| Compound | Space group | Theory | Result |
|---|---|---|---|
| trigonal Bi2GaIr | #164 | ML-DFT (r2SCAN) | lowest of the three principal unscreened plasma energies 4.26 eV |
| rhombohedral Ga9Ni6PbPd4Sm | #166 | ML-DFT (r2SCAN) | real part of the relative permittivity at 633 nm -3.3 |